Task: estimate the ML-r2SCAN+rVV10 result for Ti2Se5 in P1 (remark: without LO-TO splitting).
Answer: highest Γ-point phonon frequency 351 cm^-1

Q: What does ML-r2SCAN meta-GGA give for As$_8$Ni in I4/mmm?
A: The K$_0$ is 73 GPa.

Q: What does ML-DFT (PBEsol) give for Bi$_3$Ga$_3$Ca$_4$Te$_2$P$_3$ in Pmmm?
A: The modulus of rigidity (G) is 24 GPa.

Task: estimate the ML-HSE06 hybrid DFT result for InNaK$_2$P$_2$ in Ibam.
Answer: estimated E$_{gap}$ 1.9 eV

Q: What does an ML model of a dielectric-dependent hybrid+SOC give for the AgSbO$_3$/PbZrO$_3$ heterojunction on LaScO$_3$(001) (remark: this method failed a lab check)?
A: The valence band offset of the first layer with respect to the second layer is -0.2 eV.

Q: What does ML-r2SCAN with HSE06 band edges give for a fluorine-on-selenium antisite (F$_{Se}$) in AgBaSeF in P4/nmm (under the most favorable growth conditions for the defect) (remark: further charges may be stable)?
A: The formation energy ΔE$_f$ with the Fermi level at the center of the bandgap is 1.9 eV.

Q: What does ML-r2SCAN+rVV10 give for MgCl$_2$(0001) (P$\bar{3}$m1) on a CaF$_2$(110) (Fm$\bar{3}$m) substrate, coincidence cell 2 (remark: this method failed a lab check)?
A: The ideal work of separation is 0.2 J m⁻².

Q: What does ML-r2SCAN+rVV10 give for the YTlI$_4$ (11$\bar{2}$) surface in C2/m?
A: The surface energy per unit area is 0.2 J m⁻².